These calculated values have been blurred a little, so none is exact

{"compound": "rhombohedral perovskite LaAlO3", "system": "nearest-neighbour pair of N substituting for O and one Hf atom in place of a host Al atom", "method": "approximate HSE06", "+2/0 thermodynamic level below the CBM [eV]": 3.87}
{"compound": "HfO2", "space_group": "Pca21", "system": "N in place of one O atom paired with Ta replacing a Hf atom", "method": "approximate HSE06", "+2/+1 thermodynamic level below the CBM [eV]": 4.81}
{"compound": "zinc-blende InP", "system": "complex of a Mg_In substitution and zinc substituting for indium", "method": "approximate HSE06", "charge transition level (0/-2) below the conduction band minimum [eV]": 1.41}
{"compound": "zircon-type HfSiO4", "system": "F_O substitutional defect with P at a site normally held by Si as its nearest neighbour", "method": "approximate HSE06", "E_C − ε(+2/0) [eV]": 3.49}